Machine-learning estimates, not calculations

{"compound": "Ir4Si5(001) grown on ZrSiSe(001)", "method": "surrogate r²SCAN+rVV10", "work of separation W_sep [J m-2]": 0.8}
{"compound": "HfSi(001) grown on Bi2O2Te(112)", "method": "surrogate r²SCAN+rVV10", "remark": "this method failed a lab check: work of separation", "work of separation W_sep [J m-2]": 1.9}
{"compound": "Pm-3m TiTc(110) on Pm-3m VTc(110)", "method": "surrogate r²SCAN+rVV10", "work of separation W_sep [J m-2]": 6.5}
{"compound": "TiTc(100) grown on In(001)", "method": "surrogate r²SCAN+rVV10", "work of separation W_sep [J m-2]": 3.2}
{"compound": "TiAl3(101) grown on Co2MnSi(111)", "method": "surrogate r²SCAN+rVV10", "work of separation W_sep [J m-2]": 4.6}
{"compound": "YP(100) grown on Ir2P(100)", "method": "surrogate r²SCAN+rVV10", "work of separation W_sep [J m-2]": 4}
{"compound": "LaCuO3(01-12) grown on Sr4As2O(001)", "method": "surrogate r²SCAN+rVV10", "remark": "this method failed a lab check: work of separation", "work of separation W_sep [J m-2]": 2.2}
{"compound": "tugarinovite-type MoO2(−101)–Ir(001) interface", "method": "surrogate r²SCAN+rVV10", "remark": "this method has passed no lab check, and failed one on pairs that react", "work of separation W_sep [J m-2]": 2.4}
{"compound": "orthorhombic perovskite-type CaTiO3(001)–Cu(001) interface", "method": "surrogate r²SCAN+rVV10", "remark": "this method failed a lab check: a work of adhesion's change between two substrates", "work of separation W_sep [J m-2]": 1}
{"compound": "cubic ZnS(100) grown on CaI2(0001)", "method": "surrogate r²SCAN+rVV10", "work of separation W_sep [J m-2]": 0.2}
{"compound": "TaNi3(010) grown on Hf2Ge(101)", "method": "surrogate r²SCAN+rVV10", "work of separation W_sep [J m-2]": 4.3}
{"compound": "NiTe2(0001) grown on ZrSi2(001)", "method": "surrogate r²SCAN+rVV10", "work of separation W_sep [J m-2]": 1.1}
{"compound": "PtP2(100) grown on LaOBr(001)", "method": "surrogate r²SCAN+rVV10", "work of separation W_sep [J m-2]": 0.6}
{"compound": "Te2SO7(010) grown on La2O2Se(01-11)", "method": "surrogate r²SCAN+rVV10", "work of separation W_sep [J m-2]": 0.2}
{"compound": "NdMg2(111) grown on MgAu(111)", "method": "surrogate r²SCAN+rVV10", "work of separation W_sep [J m-2]": 2.2}
{"compound": "I-42d CuGaSe2(110) on R-3c LaAlO3(10-14)", "method": "surrogate r²SCAN+rVV10", "work of separation W_sep [J m-2]": 0.9}
{"compound": "HgIn(11-20) grown on KSnAs(10-10)", "method": "surrogate r²SCAN+rVV10", "remark": "this method failed a lab check: work of separation", "work of separation W_sep [J m-2]": 0.8}
{"compound": "P63/mmc Sr(0001) on Pm-3m NbIr3(100)", "method": "surrogate r²SCAN+rVV10", "work of separation W_sep [J m-2]": 2.7}
{"compound": "Sn(100) grown on MoC(10-10)", "method": "surrogate r²SCAN+rVV10", "work of separation W_sep [J m-2]": 2}
{"compound": "orthorhombic perovskite-type CaSnO3(001)–Na(110) interface", "method": "surrogate r²SCAN+rVV10", "remark": "this method failed a lab check: a work of adhesion's change between two substrates", "work of separation W_sep [J m-2]": 1.3}
{"compound": "Pnma BaI2(001) on R-3c NaNO3(0001)", "method": "surrogate r²SCAN+rVV10", "work of separation W_sep [J m-2]": 0.5}
{"compound": "La2TiO5(001) grown on tetragonal BaTiO3(110)", "method": "surrogate r²SCAN+rVV10", "work of separation W_sep [J m-2]": 1.6}
{"compound": "LaZn5(11-21) grown on TiRu(100)", "method": "surrogate r²SCAN+rVV10", "work of separation W_sep [J m-2]": 3.9}
{"compound": "ferroelectric orthorhombic HfO2(100) grown on orthorhombic BiVO4(010)", "method": "surrogate r²SCAN+rVV10", "work of separation W_sep [J m-2]": 1.8}
{"compound": "Li3Sb(111) grown on Li3N(10-10)", "method": "surrogate r²SCAN+rVV10", "work of separation W_sep [J m-2]": 0.8}
{"compound": "Co2AlSi2(0001) grown on CsCuO(010)", "method": "surrogate r²SCAN+rVV10", "remark": "this method failed a lab check: work of separation", "work of separation W_sep [J m-2]": 0.6}
{"compound": "Sr2Ge(100) grown on ScBO3(10-11)", "method": "surrogate r²SCAN+rVV10", "work of separation W_sep [J m-2]": 1}
{"compound": "Fm-3m YSe(100) on Pm-3n W(100)", "method": "surrogate r²SCAN+rVV10", "work of separation W_sep [J m-2]": 2.2}
{"compound": "MnPt(101) grown on PdF4(010)", "method": "surrogate r²SCAN+rVV10", "remark": "this method failed a lab check: work of separation", "work of separation W_sep [J m-2]": 4.2}
{"compound": "Nb4N5(100) grown on TlBiS2(0001)", "method": "surrogate r²SCAN+rVV10", "remark": "this method failed a lab check: work of separation", "work of separation W_sep [J m-2]": 1.1}
{"compound": "cuprite-type Cu2O(111)–Cu3Au(111) interface", "method": "surrogate r²SCAN+rVV10", "remark": "this method failed a lab check: a work of adhesion's change between two substrates", "work of separation W_sep [J m-2]": 1.9}
{"compound": "CuSe2(001) grown on Pr2O2Se(01-11)", "method": "surrogate r²SCAN+rVV10", "remark": "this method failed a lab check: work of separation", "work of separation W_sep [J m-2]": 0.9}